Surrogate-model predictions

ML-estimated HSE06 gives P substituting for Si and interstitial Be side by side in SiGe, ordered as zinc blende (the real alloy is random) a binding energy with the Fermi level at the conduction band's bottom of 0.2 eV.
estimated HSE06 predicts that Lu on Hf's site next to interstitial vanadium (V, which isn't a vacancy) in monoclinic HfO2 in P21/c has a binding energy of the complex (energy cost of separating the pair) for (Lu_Hf-vanadium_i)^- from Lu_Hf^- + vanadium_i^0 of 0.2 eV.
ML-predicted HSE06 gives an oxygen-for-arsenic substitution next to an interstitial vanadium atom in gallium arsenide (GaAs) a pair binding energy ((O_As–vanadium_i)⁺ from O_As⁰ + vanadium_i⁺, energy released on pairing) of 1.01 eV.
estimated HSE06 gives Ge on Al's site next to interstitial Cl in α-Al2O3 a binding energy for Ge_Al(+1) + Cl_i(+1) → Ge_Al–Cl_i(+2) of -0.24 eV.
ML-HSE06 gives substitutional nitrogen on the oxygen sublattice next to a Zr_In substitution in InGaZnO4 in P2/m (an ordered alloy) a binding energy (positive if they attract) (between neutral defects) of 1.4 eV.
ML-HSE06 predicts that Hf on the Ga sublattice and one Li atom in an interstitial position side by side in hexagonal GaN has a binding energy for E_F pinned at the valence band's top of -0.39 eV.
surrogate HSE06 gives a Sb_C substitution next to a C atom at an interstitial site in 4H-SiC a neutral complex dissociation energy of 1.51 eV.
ML-estimated HSE06 gives a complex of interstitial Mn and Ni at an interstitial site at nearest-neighbour separation in silicon a binding energy (positive if they attract) (Mn_i(+2) + Ni_i(0) → Mn_i–Ni_i(+2)) of 0.22 eV.
ML-estimated HSE06 predicts that the Mn_Ge-W_Ge complex in rutile GeO2 has a binding energy of the pair in charge state +2 of 0.33 eV.
ML-HSE06 predicts that the Cu_i-F_i complex in α-quartz SiO2 has a binding energy (positive if they attract) (Fermi level at mid-gap) of 1.45 eV.
ML-HSE06 predicts that a nearest-neighbor pair of interstitial nitrogen and calcium replacing a boron atom in bulk hexagonal BN has a complex binding energy for total charge -3 of -0.18 eV.
ML-predicted HSE06 predicts that a nearest-neighbor pair of substitutional iron on the zirconium sublattice and substitutional carbon on the oxygen sublattice in monoclinic ZrO2 has a binding energy for all-neutral constituents of 3.76 eV.
surrogate HSE06 predicts that Na substituting for B with N on the As sublattice as its nearest neighbour in zinc-blende BAs has a binding energy (positive if they attract) (N_As(0) + Na_B(-2) → N_As–Na_B(-2)) of 1.7 eV.
ML-HSE06 gives Mo on Sn's site next to Te on O's site in litharge-type SnO an energy lowering upon pairing, Mo_Sn(+1) + Te_O(0) → Mo_Sn–Te_O(+1) of 0.15 eV.
ML-HSE06 gives a nearest-neighbor pair of interstitial Cl and Ge replacing an Al atom in wurtzite AlN a binding energy for Ge_Al(+1) + Cl_i(-1) → Ge_Al–Cl_i(0) of 0.8 eV.
estimated HSE06 gives Nb on W's site next to Y on W's site in bulk 2H-WS2 a neutral complex dissociation energy of 0.3 eV.